| Formula | Theory | Remark | Ideal work of separation [J/m2] |
|---|---|---|---|
| bilayer of Sn3GaSe4I | ML-r2SCAN+rVV10 | this method failed a lab check | 0.307 |
| bilayer of PdTeSe2 | ML-r2SCAN+rVV10 | this method failed a lab check | 0.530 |
| bilayer of Bi4Te3Se3 | ML-r2SCAN+rVV10 | this method failed a lab check | 0.292 |
| bilayer of V2CTe2 | ML-r2SCAN+rVV10 | this method failed a lab check | 0.377 |
| bilayer of La2GeI2 | ML-r2SCAN+rVV10 | this method failed a lab check | 0.197 |
| bilayer of Zn2In2S5 | ML-r2SCAN+rVV10 | this method failed a lab check | 0.521 |
| bilayer of ZnI2 | ML-r2SCAN+rVV10 | this method failed a lab check | 0.189 |
| bilayer Li3TeO3(OH) | ML-r2SCAN+rVV10 | this method failed a lab check | 0.290 |
| bilayer of Sb2S | ML-r2SCAN+rVV10 | this method failed a lab check | 0.377 |
| bilayer TaTiTe3 | ML-r2SCAN+rVV10 | this method failed a lab check | 0.348 |
| bilayer of YTe3 | ML-r2SCAN+rVV10 | this method failed a lab check | 0.380 |
| bilayer InSiTe3 | ML-r2SCAN+rVV10 | this method failed a lab check | 0.260 |
| bilayer of Zr2PtSe6 | ML-r2SCAN+rVV10 | this method failed a lab check | 0.310 |
| bilayer of MoC4N2P8O4 | ML-r2SCAN+rVV10 | this method failed a lab check | 0.270 |
| bilayer of MgIn2Se4 | ML-r2SCAN+rVV10 | this method failed a lab check | 0.256 |
| bilayer of Mg(OH)2(H2O) | ML-r2SCAN+rVV10 | this method failed a lab check | 0.611 |
| bilayer of PbAs2Se4 | ML-r2SCAN+rVV10 | this method failed a lab check | 0.323 |
| bilayer AlO(OH) | ML-r2SCAN+rVV10 | this method failed a lab check | 0.931 |
| bilayer of SnSeS | ML-r2SCAN+rVV10 | this method failed a lab check | 0.250 |
| bilayer PbNb2Te4 | ML-r2SCAN+rVV10 | this method failed a lab check | 0.376 |
| bilayer of Bi3Te4 | ML-r2SCAN+rVV10 | this method failed a lab check | 0.332 |
| bilayer of MnRuSe4 | ML-r2SCAN+rVV10 | this method failed a lab check | 0.385 |
| bilayer of LaCuP2Se6 | ML-r2SCAN+rVV10 | this method failed a lab check | 0.265 |
| bilayer of Sb2SeS2 | ML-r2SCAN+rVV10 | this method failed a lab check | 0.287 |
| bilayer TcTe2 | ML-r2SCAN+rVV10 | this method failed a lab check | 0.329 |
| bilayer of KC2H3O3 | ML-r2SCAN+rVV10 | this method failed a lab check | 0.223 |
| bilayer CdAlCl4 | ML-r2SCAN+rVV10 | this method failed a lab check | 0.165 |
| bilayer of PbBi2Te4 | ML-r2SCAN+rVV10 | this method failed a lab check | 0.307 |
| bilayer of TaTe4Os | ML-r2SCAN+rVV10 | this method failed a lab check | 0.364 |
| bilayer of SbTe2 | ML-r2SCAN+rVV10 | this method failed a lab check | 0.362 |
| bilayer of GaGeTe3 | ML-r2SCAN+rVV10 | this method failed a lab check | 0.274 |
| bilayer of SrCl2(H2S)2 | ML-r2SCAN+rVV10 | this method failed a lab check | 0.358 |